Surrogate-model predictions

* monoclinic ZrO2 (space group P21/c), Al on Zr's site next to Ta on Zr's site: ML-predicted HSE06 binding energy (positive if they attract) (Al_Zr(+1) + Ta_Zr(+1) → Al_Zr–Ta_Zr(+2)) 0 eV
* zinc-blende InP, empty In lattice site with the Mn interstitial as its nearest neighbour: estimated HSE06 binding energy of the pair in charge state -1 2.51 eV
* diamond-cubic germanium, vanadium interstitial defect neighboring substitutional Ta: estimated HSE (remark: shallow levels aren't counted) transition level above valence band (+2/+1) 0.32 eV
* β-Ga2O3, hydrogen interstitial beside molybdenum replacing a gallium atom: estimated HSE06 fixed-charge binding energy for Mo_Ga(0) + H_i(+1) → Mo_Ga–H_i(+1) 0.1 eV
* polar orthorhombic HfO2, Y on Hf's site next to interstitial Co: estimated HSE06 charge-neutral pair binding energy 4.17 eV
* bixbyite Sc2O3, nearest-neighbor pair of a Li_i interstitial and Lu on the Sc site: surrogate HSE06 (remark: shallow levels aren't counted) transition level above valence band (+2/+1) 0.07 eV
* HfZrO4 (space group Pc), oxygen interstitial beside a calcium atom occupying a zirconium site, an ordered alloy: estimated HSE06 binding energy of the complex formed via Ca_Zr(0) + O_i(0) → Ca_Zr–O_i(0) 1.4 eV
* cubic diamond (carbon), substitutional vanadium next to an interstitial chromium atom: estimated HSE06 (remark: shallow levels aren't counted) (1+/0) CTL below the CBM 2.06 eV